# Properties predicted by machine learning for known or invented materials (not first-principles results)

When C17H18OS2 in Iba2 is calculated with ML-HSE06, the predicted minimum direct band gap is 4.07 eV. When ZnPd₈Mg₂ in P4/mmm, no. 123 is calculated with ML-r2SCAN, the K/μ is 3.56.